Rough figures, taken from calculations and perturbed at random.

With approximate hybrid DFT (HSE06), the Em along [0 0 1] for Pt diffusing interstitially in zircon-type ZrSiO4 (+2 charge state) is 1.0 eV.
The approximate DFT (r2SCAN) value of the barrier to long-range migration in three dimensions for Si migration by the interstitial mechanism in Y2O3 (Ia-3, bixbyite, charge 0) is about 1.66 eV.
For S diffusing interstitially in garnet Y3Al5O12 (-2 charge state) (remark: r2SCAN's barrier changed by +0.52 eV from the smaller supercell to the larger, so it may not be converged in the cell's size; In r2SCAN a form with the displaced host atom further from the guest, or the host further rearranged, lies up to 0.4 eV below the lowest compact form), we find the approximate hybrid DFT (HSE06) Em along [1 -1 -1] to be 2.01 eV.
Within the approximate DFT (r2SCAN) approximation, the barrier to long-range migration in three dimensions for Zr-vacancy-assisted migration of Zr-site Sn in rock-salt ZrN takes the value 4.23 eV.
Approximate DFT (r2SCAN) | Mo diffusing interstitially in garnet Y3Al5O12 (+2 charge state, unpaired electrons: 2) | barrier to long-range migration in three dimensions | about 0.40 eV
Method: approximate DFT (r2SCAN); property: E_mig within the (0 0 1) plane; structure: S-vacancy-assisted migration of S-site N in bulk 2H-WS2 (-1 charge state); value: about 2.37 eV.
Question: For Cr migration by the interstitial mechanism in ZrO2 (P21/c, monoclinic, charge +3, unpaired electrons: 3), what is the Em along [1 0 1] in approximate hybrid DFT (HSE06)? Answer: about 2.05 eV.
If you need the barrier to long-range migration in three dimensions for Ge migration by the vacancy mechanism in C (Fd-3m, diamond-cubic, on C's site, paired with a vacancy of C, charge -2), approximate hybrid DFT (HSE06) gives 8.30 eV.
The entry for Ru diffusing interstitially in zinc-blende GaAs (+2 charge state) (remark: At the highest saddle the closed shell isn't the lowest electronic state; If the spin changes on the way, to 2 unpaired electrons, the barrier in r2SCAN in the smaller cell could be as low as 1.29 eV; If the spin changes on the way, to 4 unpaired electrons, the barrier in r2SCAN in the smaller cell could be as low as 1.36 eV) records the approximate hybrid DFT (HSE06) barrier to long-range migration in three dimensions as about 1.7 eV.
Checked the approximate hybrid DFT (HSE06) barrier to long-range migration in three dimensions for P migration by the interstitial mechanism in SiGe (F-43m, ordered zinc-blende, charge +1) and got 0.1 eV.
